compound; functional; result
interface of Al0.8125Ga0.1875P with Al0.5Ga0.5P (substrate: GaP(001)); ML-HSE06 with spin–orbit coupling; estimated energy gap of Al0.5Ga0.5P 2.2 eV
interface of Zn0.875Cd0.125Se with In0.25Ga0.75As0.25P0.75 (substrate: Zn0.875Cd0.125Se(001)); ML-HSE06 with spin–orbit coupling; estimated energy gap of In0.25Ga0.75As0.25P0.75 1.7 eV
interface of In0.6875Ga0.3125P with In0.25Al0.6875Ga0.0625As (substrate: In0.25Ga0.75As(001)); ML-HSE06 with spin–orbit coupling; estimated energy gap of In0.25Al0.6875Ga0.0625As 1.9 eV
interface of In0.1875Al0.8125As0.0625P0.9375 with Ge (substrate: Ge(001)); ML-HSE06 with spin–orbit coupling; estimated energy gap of Ge 0.7 eV
interface of In0.25Ga0.75As0.3125Sb0.6875 with GaAs0.1875Sb0.8125 (substrate: GaSb(110)); ML-HSE06 with spin–orbit coupling; estimated energy gap of GaAs0.1875Sb0.8125 0.36 eV
interface of Al0.75Ga0.25N with In0.0625Al0.375Ga0.5625N (substrate: GaN(10−10)); ML-HSE06 with spin–orbit coupling; estimated energy gap of In0.0625Al0.375Ga0.5625N 3.6 eV
interface of In0.0625Al0.625Ga0.3125N with Mg0.375Zn0.625O (substrate: ZnO(0001)); ML-HSE06 with spin–orbit coupling; estimated energy gap of Mg0.375Zn0.625O 3.5 eV
interface of AlAs0.3125Sb0.6875 with In0.0625Al0.9375As0.5625Sb0.4375 (substrate: InP(001)); ML-HSE06 with spin–orbit coupling; estimated energy gap of In0.0625Al0.9375As0.5625Sb0.4375 1.6 eV